Approximate values from a learned model (not calculations)

Cu3Sn(100)/GaTe(20-1) contact by ML-r2SCAN+rVV10 with HSE06 band edges (remark: this method failed a lab check) -> electron barrier 0.76 eV